Approximate values from a learned model for possibly hypothetical materials (not simulated directly)

With ML-hybrid DFT (HSE06), we obtain for amorphous Si88Mg12 oxynitride with 35% N (remark: a learned potential made the glass) a predicted gap with tail states of 4.5 eV. With ML-r2SCAN+D3, we obtain for Te-Sb-Ge-Ga-Se glass (18 at.% Sb, 12 at.% Ge, 9 at.% Ga and 9 at.% Se, balance Te) (remark: a learned potential made the glass) a predicted gap without tail states of 1.1 eV.